We used a machine-learned model to estimate what the named method would give for every value below; these are not calculations or measurements. Some random noise has been added.

[estimated HSE06] The defect-defect binding energy for S on the O sublattice next to substitutional S on the O site in BeO (P63mc) (remark: all defects neutral) is about -0.7 eV.
Entry for substitutional In on the Al site and the Mo_i defect on neighbouring sites in θ-Al2O3: estimated HSE06 pair binding strength (energy by which the neutral pair lies below its separate neutral constituents) = 0.7 eV.
With exchange and correlation described by estimated HSE06, the pair binding energy (energy of the isolated neutral defects minus that of the neutral pair) for an extra Na atom between lattice sites with one Br atom in place of a host O atom as its nearest neighbour in rutile TiO2 is 0.4 eV.
The neutral-pair binding energy obtained with estimated HSE06 for Ni occupying one Be site as a nearest neighbour of the Co_Be substitutional defect in wurtzite BeO is 2.4 eV.
Here the binding energy (cost of moving the two defects far apart, all species neutral) for the defect formed when the V_Hf defect captures interstitial Au in Hf0.5Zr0.5O2 in hafnia's polar orthorhombic form, with Hf and Zr in alternate (001) planes is given by estimated HSE06 as 7.6 eV.
Q: What is the estimated HSE06 pair dissociation energy (energy needed to split the neutral pair into isolated neutral defects) for the centre in bixbyite Y2O3 resulting from the capture of interstitial Co by a vacancy on the O sublattice? A: about 3.1 eV.
For the N vacancy and W occupying one Si site on neighbouring sites in Si2N2O (Cmc21) (remark: all defects neutral), the estimated HSE06 pair binding energy is about 3.79 eV.
The pair stabilization energy (energy saved by combining two neutral defects into a neutral complex) obtained with estimated HSE06 for the first-neighbour pair formed by an extra Zr atom between lattice sites and Ti substituting for Zn in ZnTe (F-43m) is 1.2 eV.
The estimated HSE06 data give the binding energy (drop in energy from two distant neutral defects to one neutral pair) for a defect pair in GaP (F-43m) with N at a site normally held by P next to an extra Cu atom between lattice sites as about 0.6 eV.
The estimated HSE06 value of the pair binding energy for a single W atom replacing Hf and P substituting for O in adjacent positions in the monoclinic HfO2 lattice (remark: all defects neutral) is 1.7 eV.
As for the 1NN complex of an interstitial vanadium atom with Si on the Mo sublattice in MoS2 (P63/mmc), the binding energy (cost of moving the two defects far apart, all species neutral) with estimated HSE06 comes out at 2.35 eV.
As for an interstitial Fe atom in the first coordination shell of As occupying one O site in LaAlO3, the defect-pair binding energy (all species neutral, positive for attraction) with estimated HSE06 comes out at 3.92 eV.
Estimated HSE06 puts the pairwise binding energy for SnO containing a single Al atom replacing Sn and one S atom in an interstitial position as nearest neighbours (remark: all defects neutral) at 1.3 eV.
